Estimates from a network trained on simulations for materials that may not exist.

According to an ML model of a dielectric-dependent hybrid with spin–orbit coupling, AgNbO3/Sr0.5Pb0.5SnO3 on NdGaO3(001) (remark: this method failed a lab check) has a hole barrier from the first layer into the second of 0.18 eV. According to ML-r²SCAN+U, MnGe3Br8 [R-3m] has an estimated band gap of 2.76 eV. At the ML-r2SCAN meta-GGA level, AlSn7Pd2Rh3Au [P-3m1] shows a plasma frequency of 5.13 eV. At the ML-HSE06 hybrid DFT level, Sr5Mn5O13 [P-1] shows an estimated band gap of 2.07 eV. According to ML-r²SCAN+rVV10, La2NdSnSb [Pm-3m] has a bulk modulus of 58 GPa. At the ML-HSE06 with spin–orbit coupling level, the junction between Cd0.9375Zn0.0625Te and In0.625Ga0.375As0.4375Sb0.5625 on a (001) GaSb substrate (remark: this method failed a lab check) shows a hole barrier from the first layer into the second of -0.33 eV. According to ML-r²SCAN with HSE06 band edges, a Cl_O center in orthorhombic Bi2SiO5 [Cmc2_1] (growth conditions most conducive to defect formation) (remark: further charges may be stable) has a formation energy with Fermi level in mid gap of 2.31 eV. According to ML-r²SCAN+rVV10, C20H12B2Br2 [P21/c] has a mean electron effective mass of 3.8 electron masses. According to ML-r2SCAN meta-GGA, a (100)-oriented surface of Nb6InAl [Pm-3] has an adsorption energy of S by r2SCAN of -3.51 eV. At the ML-r2SCAN meta-GGA level, CaHf/a-ZrO2 (remark: a learned potential made the glass; this method failed a lab check) shows an effective work function of 3.56 eV. According to ML-r²SCAN with HSE06 band edges, a V_P center in CaMg2Si2Sb3P3 [P-1] (growth conditions most conducive to defect formation) (remark: further charges may be stable) has a formation energy with Fermi level in mid gap of 1.69 eV. At the ML-r²SCAN+rVV10 level, a (210)-oriented surface of P4Se3 [Pnma] shows a surface energy of 0.16 J/m².